Predictions of a model fitted to DFT for materials that may not exist.

When Sr2AlGaB2O8 (space group P-1) is calculated with ML-HSE06, the ε_inf is 2.93.
We ran ML-HSE06 with spin–orbit coupling on the junction between InAlP (12.5% In) and Al0.375Ga0.625As0.8125P0.1875, (001) orientation, at the in-plane lattice constant of CdS (remark: this method failed a lab check) and found that its CBO (Al0.375Ga0.625As0.8125P0.1875 − In0.125Al0.875P) is 0.36 eV.
We ran ML-r²SCAN with HSE06 band edges on a Fe substitutional on Cd in CdAg2SiSeS3 (space group Cm, #8) (remark: further charges may be stable) and found that its ε(0/-1) − Ev is 1.87 eV.
We ran ML-HSE06 with spin-orbit coupling on Ge2BAs (space group I-42d, #122) and found that its estimated E_gap is 0.45 eV.
When Hf (0001) on top of Ca-terminated orthorhombic perovskite-type CaZrO3 (010) is calculated with ML-r²SCAN+rVV10 with HSE06 band edges, the Schottky barrier to the conduction band is 0.83 eV.
When a crystalline HfMoC2/SiO2 stack is calculated with ML-r2SCAN (remark: a learned potential made the glass; this method failed a lab check), the effective gate work function φm,eff is 3.94 eV.
We ran an ML model of a dielectric-dependent hybrid with spin–orbit coupling on KTaO3/SrHf0.25Sn0.75O3 on YIn0.75Lu0.25O3(001) (remark: this method failed a lab check) and found that its CBO (SrHf0.25Sn0.75O3 − KTaO3) is 1.20 eV.
We ran ML-r²SCAN+rVV10 with HSE06 band edges on a film of Ni3P (110) (I-4) on Cu2ZnGeS4 (103) (I-42m) (remark: this method failed a lab check) and found that its Schottky barrier to the conduction band is 0.87 eV.